Approximate values from a learned model for materials that may not exist.

ThPtSe3(001) surface (space group No. 15)
functional: ML-r²SCAN+D4
VBM depth below vacuum: 5.50 eV

TlNdS2(0001) surface (space group No. 166)
functional: ML-r²SCAN+rVV10
remark: 4f levels left out
VBM depth below vacuum: 4.71 eV

CsBi2F12 (space group P-1), (001) surface
functional: ML-r²SCAN+D4
VBM depth below vacuum: 10.10 eV

AlPaBr8(001) surface (space group No. 1)
functional: ML-r²SCAN+rVV10
VBM depth below vacuum: 7.58 eV